Machine-learning estimates for known or invented materials (not simulated directly)

[ML-r2SCAN meta-GGA] BaCo2Ge2 (I4/mmm): absorption cross section per unit volume of a small sphere in water from 400 to 700 nm = 19 μm²/μm³
[ML-r2SCAN meta-GGA] ScCu5Bi4 (C222): absorption cross section per unit volume of a small sphere in water from 400 to 700 nm = 12 μm²/μm³
[ML-r2SCAN meta-GGA] B1 Co1 N1 Y1 (C2): absorption cross section per unit volume of a small sphere in water from 400 to 700 nm = 17 μm²/μm³
[ML-r2SCAN meta-GGA] Au1 Ge3 Sr4 (Pmm2): absorption cross section per unit volume of a small sphere in water from 400 to 700 nm = 16 μm²/μm³